* amorphous Si0.66Ta0.34O1.085N0.723: ML-r²SCAN (remark: a learned potential made the glass) formation energy E_f -2.07 eV atom⁻¹
* amorphous Sb32Se68: ML-r2SCAN+D3 (remark: a learned potential made the glass) formation energy E_f -0.12 eV atom⁻¹
* amorphous Ge20Si9Sb24Te47: ML-r2SCAN+D3 (remark: a learned potential made the glass) formation energy E_f 0.06 eV atom⁻¹
* amorphous (Al2O3)0.442(Sc2O3)0.225(TiO2)0.183(SiO2)0.15: ML-r²SCAN (remark: a learned potential made the glass) formation energy E_f -3.26 eV atom⁻¹
* amorphous Ge11As45Se40S4: ML-r2SCAN+D3 (remark: a learned potential made the glass) formation energy E_f -0.03 eV atom⁻¹
* amorphous Sb19Si13Te49Se19: ML-r2SCAN+D3 (remark: a learned potential made the glass) formation energy E_f -0.07 eV atom⁻¹
* amorphous In2Ge23Si5Te37S33: ML-r2SCAN+D3 (remark: a learned potential made the glass) formation energy E_f -0.16 eV atom⁻¹
* amorphous Ga6As30S64: ML-r2SCAN+D3 (remark: a learned potential made the glass) formation energy E_f -0.12 eV atom⁻¹
* amorphous Si48Ta41Ti11 oxynitride with 18% N: ML-r²SCAN (remark: a learned potential made the glass) formation energy E_f -2.54 eV atom⁻¹
* amorphous (SiO2)0.63(SrO)0.25(TiO2)0.12: ML-r²SCAN (remark: a learned potential made the glass) formation energy E_f -3.07 eV atom⁻¹
* amorphous Si0.94Sc0.06O1.716N0.17: ML-r²SCAN (remark: a learned potential made the glass) formation energy E_f -2.74 eV atom⁻¹
* amorphous Ge61Si17S22: ML-r2SCAN+D3 (remark: a learned potential made the glass) formation energy E_f -0.14 eV atom⁻¹
* amorphous Si0.55Ta0.33Y0.12O1.052N0.702: ML-r²SCAN (remark: a learned potential made the glass) formation energy E_f -2.19 eV atom⁻¹
* amorphous Si0.76Sr0.24O1.237N0.349: ML-r²SCAN (remark: a learned potential made the glass) formation energy E_f -2.57 eV atom⁻¹
* amorphous (SiO2)0.857(Y2O3)0.114(Al2O3)0.029: ML-r²SCAN (remark: a learned potential made the glass) formation energy E_f -3.09 eV atom⁻¹
* amorphous (Y2O3)0.492(SiO2)0.361(Al2O3)0.148: ML-r²SCAN (remark: a learned potential made the glass) formation energy E_f -3.47 eV atom⁻¹